ML-r²SCAN+rVV10 gives CdSiAs2 (110) on top of CdP2 (100) (remark: this method failed a lab check) a work of separation of 0.73 J/m².
ML-r²SCAN+rVV10 predicts that C2/c Cu6Sn5(100) on P63/mmc BaNiO3(11-20) (remark: this method failed a lab check) has a work of separation of 1.37 J/m².
ML-r²SCAN+rVV10 predicts that WC (11-20) on top of cubic TaN (100) (remark: this method failed a lab check) has a work of separation of 4.18 J/m².
ML-r²SCAN+rVV10 gives InGa3N4 (010) [wurtzite (11-20)] on top of BeAl2O4 (100) (remark: this method failed a lab check) a work of separation of 1.92 J/m².